These calculated values have been blurred a little, so none is exact.

In approximate r2SCAN, the maximum saddle-point energy of jumps in which the solute moves associated with vacancy-mediated S diffusion on the O sublattice in rock salt MgO (charge state +2) is about 2.28 eV.
For Ga substituting for Ge in an amorphous Ti0.50(Si,Ge)0.50 contact film on Si0.5Ge0.5 (sample 3, site 13, 8 Ti and 1 Si neighbors), the electron barrier height shift expected from approximate r2SCAN (VASP, relaxed, k points: 4) is about 0.08 eV.
Modelling a Cu(Zn)-Si(Zn) pair in wurtzite ZnO with approximate HSE06, one finds that the binding energy Eb (Fermi energy at mid-gap, positive means attraction) is 0.3 eV.
The approximate HSE06 result for the metastable (+3/+4) transition level below the conduction band of a S(O)-Y(Hf) pair in monoclinic HfO2 (remark: a level of S_O–Y_Hf may be missing) is 5.2 eV.
Question: For Zr in W at 650 K, what is the free energy of solute segregation to grain boundaries in approximate r2SCAN? Answer: about -0.67 eV.
[approximate r2SCAN] The lowest calculated energy vs. the NN pair (charge +3, separation 3.95 Å) for a F(O)-V(O) pair in monoclinic HfO2 is about -0.10 eV.
Going by approximate HSE06+SOC, the conduction-band offset (In0.875Al0.125As minus Al0.625Ga0.375Sb) for Al0.625Ga0.375Sb/In0.875Al0.125As on InAs(001) should be -1.44 eV.
In this work, the (-1/+1) transition level below the conduction band for H(i) in wurtzite GaN at the approximate HSE06 level is about 0.3 eV.
Question: For vacancy-mediated Si diffusion on the Ir sublattice in fcc Ir, what is the Eb(sol–vac) (attraction positive) in approximate r2SCAN? Answer: 0.22 eV.
Property: ΔEm for 3D migration; system: Te migration by the vacancy mechanism in SiC (F-43m, 3C, on Si's site, paired with a vacancy of Si, charge +1, unpaired electrons: 1); approximate HSE06 value: 6.6 eV.
If you need the segregation energy from bulk GaAs for Cd in place of Ga or In at the interface of In0.5Ga0.5P on GaAs(001) (1.56×10¹⁴ per cm²), approximate r2SCAN gives about -0.1 eV.
According to approximate r2SCAN+rVV10 with HSE06 band edges, the valence-band offset (SnS2 minus SnS) for the 2D heterostructure SnS/SnS2 (remark: unreliable, as it has next to no gap; this method failed a lab check: barrier for holes) equals -2.17 eV.
What does approximate r2SCAN+rVV10 with HSE06 band edges give for the barrier height ΦBn of Rh(111) on MgF2(101) (rutile structure)? 3.5 eV.
With exchange and correlation described by approximate r2SCAN (VASP, relaxed, k points: 4, spin orbit: False), the electron barrier height shift for Sb substituting for Si in plane 5 (site 1, 4 Si neighbors) at the a-Ti0.50Si0.50/Si interface, sample 14 is about -0.48 eV.
For a C(O)-Li(Ga) pair in β-Ga2O3 (#12) (remark: C_O–Li_Ga(+4) has rearranged away from the named sites), we find the approximate r2SCAN (+2/+4) transition level above the valence band to be 2.0 eV.
For F-43m GaN(110) on R-3c GaBO3(10-11), the approximate r2SCAN+rVV10 with HSE06 band edges conduction-band offset (GaN minus GaBO3) is about -1.87 eV.
What does approximate HSE06 give for the binding energy Eb (neutral pair from neutral constituents, positive means attraction) of a N(O)-H(i) pair in A-type La2O3? 4.56 eV.
